Estimates from a network trained on simulations:

KZnBeAlS4 in P21
functional: ML-G0W0 with spin-orbit coupling
predicted band gap: 5.20 eV

ThAgSn2 in I4/mmm
functional: ML-DFT (r2SCAN)
formation energy: -0.42 eV/atom

Pb(111) deposited on VC(110) (rock salt structure)
functional: ML-r²SCAN+rVV10
remark: this method failed a lab check
work of separation: 2.03 J/m²

Ta2Ni/AlP(001) interface
functional: ML-DFT (r2SCAN)
interface energy: 0.78 J/m²

Na2Al3V3C3O10 in Pbca, (001) surface
functional: ML-DFT (r2SCAN)
ionization potential: 2.76 eV

Ni8SbP2 in C2/m
functional: ML-DFT (r2SCAN)
resistivity at 300 K: 23.0 μΩ cm

TiPdGe on Ge(001)
functional: ML-r²SCAN with HSE06 band edges
remark: this method failed a lab check
electron barrier: 0.56 eV

TaNbSiIr5Rh in Pmmm
functional: ML-DFT (r2SCAN)
predicted band gap: 0.00 eV

a-ZrO2–largely disordered Au3Cr interface
functional: ML-DFT (r2SCAN)
remark: a learned potential made the glass; this method failed a lab check
effective work function: 4.49 eV

TiRu2O6 in Cmmm, (041) surface
functional: ML-DFT (PBEsol)
work function: 5.69 eV

RhIr2Ga4Si in P21/c
functional: ML-DFT (r2SCAN)
formation energy: -0.55 eV/atom

glassy Si0.4Zr0.32La0.28O1.86
functional: ML-r²SCAN with HSE06's shift
remark: a learned potential made the glass; this method failed a lab check
predicted Tauc gap: 5.67 eV

SiSe2 in Pbam, interchange of one Se atom and one Si atom, charge: 0
functional: ML-r²SCAN+rVV10
energy to exchange two nearby atoms: 4.32 eV

NaAgO2F3 in P3
functional: ML-hybrid DFT (HSE06)
predicted band gap: 2.10 eV

MgHgSeTe in R3m
functional: ML-r²SCAN and r²SCAN+rVV10
electronic permittivity: 8.2

SmPt2B2C in I4/mmm
functional: ML-DFT (r2SCAN)
remark: 4f levels left out
predicted band gap: 0.00 eV

Mn3Pd in Pm-3m
functional: ML-DFT (r2SCAN)
predicted band gap: 0.00 eV

Nb3ZnSiB in Cmcm
functional: ML-DFT (r2SCAN)
mean linear thermal expansion at 300 K: 6.8 ppm/K

VSb3O6(SO4)4 in P1, (11-1) surface
functional: ML-r²SCAN+rVV10
ionization potential: 8.72 eV

RuAlSi in P2_12_12_1
functional: ML-DFT (r2SCAN)
shear modulus: 94 GPa

amorphous Al61Mg22B17 oxide
functional: ML-r²SCAN+rVV10
remark: a learned potential made the glass
formation energy: -3.06 eV/atom

As4Cu6MnSe10 in P-1
functional: ML-DFT (r2SCAN)
shear modulus: 21.0 GPa

(1 1 1)-oriented C19H20O4 surface in P1, from the bulk band edges
functional: ML-hybrid DFT (HSE06)
ionization potential: 6.04 eV

(0 0 1)-oriented Ba2SnTe2Se2 surface in P2_1/m, from the bulk band edges
functional: ML-hybrid DFT (HSE06)
ionization potential: 3.96 eV

CuAlP2S6 in Pbcm
functional: ML-r²SCAN+rVV10
bulk modulus: 31.3 GPa

Zn3TcPRh15S26 in C2/c
functional: ML-DFT (r2SCAN)
formation energy: -0.67 eV/atom

PdMg in Pm-3m
functional: ML-revTPSS
predicted band gap: 0.00 eV

SrHfO3/LaScO3, coherently strained to (001)-oriented CaZrO3
functional: an ML model of a dielectric-dependent hybrid + SOC
remark: this method failed a lab check
electron barrier from the first layer into the second: 0.39 eV

a-ZrO2–V3Hf interface
functional: ML-DFT (r2SCAN)
remark: a learned potential made the glass
unrelaxed work of separation: 4.22 J/m²

Al4In6Ga5N15 in P3
functional: ML-r²SCAN, quasi-harmonic to first order
mean linear thermal expansion at 300 K by r2SCAN: 3.8 10⁻⁶/K

Na6Ca6Cd2Pb3O14 in P-1
functional: ML-DFT (r2SCAN)
hole mass: 1.44 m_e

NaNb0.75Sb0.25O3/KTaO3, coherently strained to (001)-oriented SrTiO3
functional: an ML model of a dielectric-dependent hybrid + SOC
remark: this method failed a lab check
hole barrier from the first layer into the second: -0.07 eV